Machine-learning estimates, not calculations

estimated r²SCAN+rVV10 run on film of Mo2GaC(0001) on Cs(111) finished: work of separation = 0.81 J/m²
estimated r²SCAN+rVV10 run on Fm-3m Cu(100) on Pnma Co2Si(101) finished: work of separation = 3.57 J/m²
estimated r²SCAN+rVV10 run on Pm-3m YZn(110) on R-3c AlF3(10-14) (remark: this method failed a lab check: work of separation) finished: work of separation = 1.69 J/m²
estimated r²SCAN+rVV10 run on film of ThNi2(10-10) on Mo3Ga(110) finished: work of separation = 5.38 J/m²
estimated r²SCAN+rVV10 run on film of ThTe(100) on Sb2Se3(100) (remark: this method failed a lab check: work of separation) finished: work of separation = 3.38 J/m²
estimated r²SCAN+rVV10 run on film of Li(100) on ScTaO4(11-1) (remark: this method failed a lab check: work of separation) finished: work of separation = 1.17 J/m²
estimated r²SCAN+rVV10 run on film of Ba5Ta4O15(0001) on Ba2SnO4(001) finished: work of separation = 0.69 J/m²
estimated r²SCAN+rVV10 run on Fd-3m SrPd2(110) on R-3c LaAlO3(01-12) (remark: this method failed a lab check: work of separation) finished: work of separation = 1.54 J/m²
estimated r²SCAN+rVV10 run on film of Pt2Te3(0001) on β-W(111) finished: work of separation = 2.81 J/m²
estimated r²SCAN+rVV10 run on Sr(001) in contact with baddeleyite-structured ZrO2(111) (remark: this method failed a lab check: a work of adhesion's change between two substrates) finished: work of separation = 0.83 J/m²
estimated r²SCAN+rVV10 run on film of TiSi2(001) (Fddd) on Nb3Au(111) finished: work of separation = 3.78 J/m²
estimated r²SCAN+rVV10 run on P21/m ZrTe3(001) on Fm-3m LuS(100) finished: work of separation = 1.21 J/m²
estimated r²SCAN+rVV10 run on Cmcm Nb2B3(010) on I41/amd YVO4(100) (remark: this method failed a lab check: work of separation) finished: work of separation = 1.68 J/m²
estimated r²SCAN+rVV10 run on film of Ta3N5(001) on SrSb2O6(10-11) finished: work of separation = 2.23 J/m²
estimated r²SCAN+rVV10 run on film of MgAu(110) on TbVO4(100) (remark: this method failed a lab check: work of separation) finished: work of separation = 0.98 J/m²
estimated r²SCAN+rVV10 run on film of Nb3B2(100) on Ni3Sn4(100) finished: work of separation = 3.97 J/m²
estimated r²SCAN+rVV10 run on film of LaRh(010) on InGaZnO4(11-20) (remark: this method failed a lab check: work of separation) finished: work of separation = 2.66 J/m²
estimated r²SCAN+rVV10 run on R-3m HgIn(10-14) on P63/mmc Be(10-10) finished: work of separation = 1.66 J/m²
estimated r²SCAN+rVV10 run on film of TiSe(10-10) on V2C(110) finished: work of separation = 3.1 J/m²
estimated r²SCAN+rVV10 run on Pm-3m TbZn(110) on Fd-3m ZnGa2O4(110) (remark: this method failed a lab check: work of separation) finished: work of separation = 2.78 J/m²
estimated r²SCAN+rVV10 run on film of PtAs2(110) on rhombohedral CuAlO2(01-12) finished: work of separation = 0.8 J/m²
estimated r²SCAN+rVV10 run on P4/mmm TiAl(001) on Im-3m Ta(110) finished: work of separation = 5.05 J/m²
estimated r²SCAN+rVV10 run on film of Co2Si(101) on Ir4Si5(001) finished: work of separation = 4.55 J/m²
estimated r²SCAN+rVV10 run on film of Pd2Si(11-21) on AgCoO2(0001) (remark: this method failed a lab check: work of separation) finished: work of separation = 2.32 J/m²
estimated r²SCAN+rVV10 run on Zr(0001) on O-ended PdCoO2(0001) (delafossite structure) (remark: this method has passed no lab check, and failed one on pairs that react) finished: work of separation = 6.07 J/m²
estimated r²SCAN+rVV10 run on Li(110) in contact with TaSi2(10−11) (remark: this method has passed no lab check, and failed one on pairs that react) finished: work of separation = 1.99 J/m²
estimated r²SCAN+rVV10 run on Fm-3m LaTe(100) on Fm-3m HfN(100) finished: work of separation = 0.98 J/m²
estimated r²SCAN+rVV10 run on Fm-3m RbI(110) on P-3m1 MgI2(0001) finished: work of separation = 0.15 J/m²
estimated r²SCAN+rVV10 run on film of NbRh3(111) on YB12(111) finished: work of separation = 5.99 J/m²
estimated r²SCAN+rVV10 run on film of TaP(101) on Sm2O2S(01-11) (remark: this method failed a lab check: work of separation) finished: work of separation = 1.4 J/m²
estimated r²SCAN+rVV10 run on film of Al(110) on Pd3Sn(100) finished: work of separation = 3.83 J/m²
estimated r²SCAN+rVV10 run on Pt(111) in contact with CoSi(110) (remark: this method has passed no lab check, and failed one on pairs that react) finished: work of separation = 3.97 J/m²